Learned estimates of DFT results (not first-principles results)

With ML-r2SCAN, we obtain for melt-quenched amorphous Ge17S31Te52 (remark: a learned potential made the glass) a static k value of 18.0.
With ML-r2SCAN, we obtain for amorphous SiO2/HfO2 with an oxide layer of 75% Nb and 25% Ga (remark: a learned potential made the glass; this method failed a lab check; the HfO2 is largely crystalline) a V_th shift of -0.093 V.